{"compound": "GeTe", "space_group": "R3m, no. 160", "system": "point defect Sb_Ge", "method": "ML-HSE06", "remark": "further charges may be stable", "(+1/0) donor level above the valence band [eV]": 0.65}
{"compound": "GeTa₄O₁₂", "space_group": "I-4, no. 82", "system": "point defect v_Ta", "method": "ML-r2SCAN with HSE06 band edges", "remark": "further charges may be stable", "(+1/0) donor level above the valence band [eV]": 1.21}